Compound	Symmetry	System	Method	Work function [eV]
Y2GaSb3	P-4m2	(001) surface	ML-r2SCAN	4.86
Y4Ga2O	I4/mmm	(001) surface	ML-r2SCAN	2.95